According to ML-r2SCAN, Zn23Ba6 [Fm-3m] has a speed of longitudinal sound waves of 3.58 km s⁻¹.
At the ML-HSE06 with spin–orbit coupling level, InAs0.875Sb0.125/In0.1875Ga0.8125As0.875P0.125 on InAs(001) shows an estimated bandgap of InAs0.875Sb0.125 of 0.147 eV.
According to ML-HSE06, LiBr [Fm-3m] has an optical index n of 1.81.
According to ML-r2SCAN, NbLi2AsS4 [P-6m2] has a magnetization M of 0.000 μ_B/atom.
According to ML-r2SCAN, Ba4GeAs4 [P-43n] has a Debye temperature ΘD based on the mean phonon frequency ⟨ω⟩ of 210 K.
According to ML-r2SCAN, Cu9Ni2Ca3 [Immm] has a product of resistivity and electron mean free path along the most favourable axis of 12.3 ×10⁻¹⁶ Ω m².
At the ML-r2SCAN level, Ru2ZrMg2 [I4/mmm] shows a density of 6.54 g/cm³.
At the ML-r2SCAN level, Sr3Pt7Ga2 [R-3m] shows a formation energy with SOC of -0.89 eV atom⁻¹.
At the ML-r²SCAN with HSE06's shift level, a-W0.73Ge0.27O2.73 (remark: a learned potential made the glass; this method failed a lab check) shows a refractive index at 633 nm of 1.836.
At the ML-r2SCAN level, Cu2Ac2Ca [Im-3] shows an rms band velocity at the Fermi level of 2.74 ×10⁵ m/s.
At the ML-r2SCAN level, Mg5Rh6Tl [I-4m2] shows a fraction of daylight transmitted by a 10-nm-thick film of 30.9 %.
According to ML-r2SCAN, GeGa4O7 [Pmn21] has an effective LO phonon energy ħω_LO of 56.9 meV.
At the ML-r2SCAN level, SnRh2La6 [C2/m] shows a B/G of 2.56.
According to ML-r2SCAN, the (015) surface of GeSi7O16 [Immm] (from the bulk band edges) has an electron affinity χ of 2.80 eV.
At the ML-r²SCAN+rVV10 with HSE06 band edges level, Fe on Sm's site in Sm3Au3Bi4 [I-43d] (in the growth that favours it most) (remark: further charges may be stable) shows a formation energy at the VBM for charge state 0 of 2.52 eV.
At the ML-r²SCAN+rVV10 level, rubidium hafnium chloride (Rb2HfCl6) [R-3] (at T = 300 K) shows a median mean free path of heat-carrying phonons of 5.2 nm.